Estimated by a model fitted to DFT

monoclinic ZrO2, Al atom occupying a Zr site paired with an extra, interstitial Be atom; ML-estimated HSE06; binding energy for Al_Zr(-1) + Be_i(+2) → Al_Zr–Be_i(+1) 1.36 eV
Y3Al5O12 [Ia-3d], 0 state of interstitially diffusing Ge, garnet; estimated r2SCAN; migration barrier 0.59 eV
LaAlO3, Co_i in charge state +2, rhombohedral; ML-estimated r2SCAN; migration barrier 2.42 eV
HfO2 [Pca21], first-neighbour pair formed by Ca substituting for Hf and Y on the Hf sublattice; estimated HSE06; pair binding energy at total charge +1 0.76 eV